{"compound": "GeLa5Mg2", "space_group": "Pbam, orthorhombic", "method": "ML-DFT (r2SCAN)", "highest plasma frequency [eV]": 2.17}